These calculated values have been blurred a little, so none is exact.

For the Al(Ge)-Al(Ge) associate in argutite (germania), the approximate HSE06 hybrid DFT binding energy Eb (neutral defects, > 0 is attractive) is 0.2 eV.
Here the binding energy Eb (neutral defects, > 0 is attractive) for F on S's site next to O on S's site in 2H-MoS2 (P63/mmc) is given by approximate HSE06 hybrid DFT as about 0.5 eV.
In this work, the binding energy Eb (neutral defects, > 0 is attractive) for In on Si's site next to Se on Si's site in diamond cubic Si (Fd-3m) at the approximate HSE06 hybrid DFT level is about 2.1 eV.
The table lists the approximate HSE06 hybrid DFT binding energy Eb (neutral defects, > 0 is attractive) for Mg on Ga's site next to Si on Ga's site in wurtzite GaN (P63mc) as 3.34 eV.
The binding energy Eb (neutral defects, > 0 is attractive) obtained with approximate HSE06 hybrid DFT for the Zn(Ga)-Ca(Ga) associate in β-gallium(III) oxide (C2/m, no. 12) is 0.8 eV.
If you need the binding energy Eb (neutral defects, > 0 is attractive) for the V(N)-Si(Al) associate in wurtzite aluminum nitride, approximate HSE06 hybrid DFT gives 1.99 eV.
[approximate HSE06 hybrid DFT] The binding energy Eb (neutral defects, > 0 is attractive) for the Al(Sc)-Al(Sc) associate in bixbyite scandia is about -0.07 eV.
Note on Al on Si's site next to interstitial H in α-quartz SiO2 (P3221): binding energy Eb (neutral defects, > 0 is attractive) with approximate HSE06 hybrid DFT is about 6.05 eV.
